Estimates from a network trained on simulations for materials that may not exist

With ML-DFT (r2SCAN), we obtain for CuNiVSe4 (Imma) a formation energy with spin-orbit coupling of -0.53 eV/atom.

Calculations on Sc6NiSn2 (P-62m) with ML-DFT (r2SCAN) yield a formation energy with spin-orbit coupling of -0.54 eV/atom.

Calculations on Li4Ca2ZrAs4 (Immm) with ML-DFT (r2SCAN) yield a formation energy with spin-orbit coupling of -1.06 eV/atom.

Calculations on ordered Mg0.2Cd0.8S (R3m) with ML-r²SCAN+rVV10 yield a formation energy with spin-orbit coupling of -0.96 eV/atom.